Formula & Space group & Theory & Estimated energy gap including spin-orbit interaction [eV] \\
\hline
Na3CrGa6SnTe13 & P-1 & ML-hybrid DFT (HSE06) & 1.0 \\